# Surrogate-model predictions for real and hypothetical materials

When the In₀.₅Ga₀.₅As/AlAs₀.₉₃₇₅Sb₀.₀₆₂₅ heterojunction (substrate: GaAs(110)) is calculated with ML-HSE06 + spin-orbit coupling (remark: this method failed a lab check), the valence band step from AlAs₀.₉₃₇₅Sb₀.₀₆₂₅ to In₀.₅Ga₀.₅As is 0.61 eV. We ran ML-r²SCAN on the (111) facet of Y₁₆GaGe₇Se₃₂ (P4̄3m) and found that its γ_surf is 0.44 J m-2. We ran ML-r²SCAN+rVV10 with HSE06 band edges on zinc on the silver site in AgZnGaS₃ (Cm) (remark: further charges may be stable) and found that its charge-state transition level (0/+) referenced to the VBM is 1.91 eV. We ran ML-r²SCAN+rVV10 on Si₀.₇₆Zr₀.₁₃Ba₀.₁₁OxNy glass (N/(N+O) = 0.47) (remark: a learned potential made the glass) and found that its formation energy is -2.15 eV atom⁻¹. When Pt(111) covered by ErMg(110) is calculated with ML-r²SCAN+rVV10 (remark: this method failed a lab check), the ideal work of separation (W_sep) is 4.97 J m-2. When Li₁₂Ca₂Mg₈Tl₂Zn (P2₁/m) is calculated with ML-r²SCAN, the shear modulus G is 17.2 GPa. We ran ML-r²SCAN+rVV10 on Fd-3m ZrW2(111) on I4/mmm Mn3Ga(112) (remark: this method failed a lab check) and found that its ideal work of separation (W_sep) is 4.74 J m-2. When In₀.₆₃Mg₀.₂₈Ta₀.₀₉O₁.₄₅ glass is calculated with ML-r²SCAN+rVV10 (remark: a learned potential made the glass), the density is 6.34 g cm⁻³. We ran ML-r²SCAN+rVV10 with HSE06 band edges on a CoSi₂(110)/CdO(100) Schottky contact (remark: this method failed a lab check) and found that its n-type Schottky barrier height is -0.99 eV. We ran ML-r²SCAN on the (101) facet of Sn₄C (I4₁/a) and found that its E_vac − E_F is 4.35 eV. When Sr3LaTe4 (Cmmm) is calculated with ML-HSE06, the predicted bandgap is 0.00 eV. When an Al(111)/LiRhO₂(101̄4) Schottky contact is calculated with ML-r²SCAN+rVV10 with HSE06 band edges (remark: this method failed a lab check), the n-type Schottky barrier height is 1.43 eV. We ran ML-HSE06 on KSiBO₄ (I4̄) and found that its static dielectric constant κ is 6.02. When a Ge₂As₂Te₅(0001)/InGaSb₂(100) [zincblende (110)] junction is calculated with ML-r²SCAN+rVV10 with HSE06 band edges, the valence band step from InGaSb₂ to Ge₂As₂Te₅ is -0.30 eV. When Ga₂Sn₂O₅ (C2/c) is calculated with ML-HSE06, on the structure from r²SCAN+U, the high-frequency dielectric constant is 4.45. When Cd(0001) bonded to LiNbO₃(112̄0) is calculated with ML-r²SCAN+rVV10 (remark: this method failed a lab check), the separation work is 0.43 J m-2. We ran ML-r²SCAN+rVV10 with HSE06 band edges on a TiNb₃O₆(112̄0)/InGaN₂(110) [wurtzite (10-10)] junction and found that its valence band step from InGaN₂ to TiNb₃O₆ is 0.93 eV. We ran ML-HSE06 on amorphous Sb oxynitride with 12% N (remark: a learned potential made the glass) and found that its predicted E_g (with band tails) is 2.90 eV. We ran ML-r²SCAN+D3 on Ge₄₅Sb₁₆Se₂₄Te₁₅ glass (remark: a learned potential made the glass) and found that its formation energy is -0.01 eV atom⁻¹. When KPaCu2AgTe4 (C2/m) is calculated with ML-r²SCAN+rVV10, the predicted bandgap is 0.37 eV. We ran ML-r²SCAN on La₄Ta₂NbO₁₃ (P1̄) and found that its shear modulus G is 64 GPa. We ran an ML model of a dielectric-dependent hybrid + spin-orbit coupling on SrSnO3/NaNbO3 on NdScO3(001) (remark: this method failed a lab check) and found that its conduction band step from SrSnO₃ to NaNbO₃ is -0.56 eV. When ErSi/β-Ga₂O₃(2̄01) is calculated with ML-r²SCAN with HSE06 band edges (remark: this method failed a lab check; 4f levels left out), the n-type Schottky barrier height is -0.26 eV. When Mg2Sc3Ti3VN7 (Immm) is calculated with ML-r²SCAN, the ħω_p (r²SCAN) is 2.06 eV.